compound & space group & functional & electron effective mass [mₑ] \\
\hline
tetragonal Np$_7$O$_{21}$ScSr$_2$ & P4$_2$nm & ML-r2SCAN+U & 8.2 \\
orthorhombic Cu$_2$NbS$_4$Tl & Ama2 & ML-r2SCAN & 1.73 \\
rhombohedral HO$_5$ScSr$_4$ & R$\bar{3}$m & ML-r2SCAN & 1.46 \\
Sr2SnTe4 & Pnma & ML-r2SCAN+rVV10 & 0.65 \\
triclinic F$_8$K$_2$Mo & P1 & ML-r2SCAN & 20.8 \\
rhombohedral GaLaPo$_2$ & R$\bar{3}$m & ML-r2SCAN+rVV10 & 0.55 \\
BaLu2O4 & Pnma & ML-r2SCAN+rVV10, without spin-orbit coupling, over all directions & 0.65 \\
orthorhombic Cu$_2$K$_4$MgO$_9$Si$_2$ & C222 & ML-r2SCAN & 7.6 \\
monoclinic BaF$_6$Np & C2/m & ML-r2SCAN & 23.0 \\
Sn2BrF3 & Cmcm & ML-r2SCAN & 0.59 \\
HfTi3Bi4Sb4O24 & C2 & ML-r2SCAN & 1.79 \\
Sc3FeAg12F24 & P-62c & ML-r2SCAN+U & 1.73 \\
hexagonal CoGaNd$_3$Se$_7$ & P6$_3$ & ML-r2SCAN & 8.0 \\
C24H24N2O12 & P-1 & ML-r2SCAN+rVV10 & 6.8 \\
tetragonal AlGaHgSe$_4$ & I$\bar{4}$ & ML-r2SCAN+rVV10 & 0.177 \\
AcSeI & Pmmn & ML-r2SCAN+rVV10 & 0.80 \\
orthorhombic O$_4$RbRe & Pbcn & ML-r2SCAN+rVV10 & 6.3 \\
tetragonal AgCaF$_5$Sr & P4/mmm & ML-r2SCAN & 0.64 \\
orthorhombic Ni$_2$O$_4$Os & Cmmm & ML-r2SCAN+U & 1.88 \\
rhombohedral Be$_3$O$_8$V$_2$ & R3 & ML-r2SCAN & 9.0 \\
trigonal CsMoNbO$_6$ & P3 & ML-r2SCAN & 7.8 \\
monoclinic BiIn$_7$Sb$_2$Te$_6$ & P2$_1$ & ML-r2SCAN & 0.114 \\
monoclinic Li$_2$NaO$_6$Rh$_3$ & C2/m & ML-r2SCAN & 1.60 \\
rhombohedral BiNi$_2$O$_6$Y & R3 & ML-r2SCAN+U & 0.50 \\
monoclinic Br$_8$Li$_2$Th & C2/m & ML-r2SCAN+rVV10 & 4.4 \\
orthorhombic F$_{16}$K$_8$O$_4$SSe$_3$ & Cmcm & ML-r2SCAN & 3.6 \\
tetragonal F$_3$H$_4$NZn & P$\bar{4}$m2 & ML-r2SCAN & 0.47 \\
trigonal Ag$_2$SrTe$_2$ & P$\bar{3}$m1 & ML-r2SCAN & 0.147 \\
monoclinic Fr$_2$PbSSe & P2$_1$/m & ML-r2SCAN+rVV10 & 0.42 \\
monoclinic CrH$_4$Na & Pm & ML-r2SCAN+U+rVV10 & 1.22 \\
tetragonal CoEuF$_8$Li$_2$Mn & P4 & ML-r2SCAN+U & 15.4 \\
CaNi2O4 & P-1 & ML-r2SCAN+U & 2.09 \\